{"formula": "single-layer h-BN supported on Pt(111)", "xc": "ML-r²SCAN+rVV10 with HSE06 band edges", "remark": "this method failed a lab check", "electron barrier [eV]": 3.94}
{"formula": "single-layer SnS supported on Pb(100)", "xc": "ML-r²SCAN+rVV10 with HSE06 band edges", "remark": "this method failed a lab check", "electron barrier [eV]": 0.83}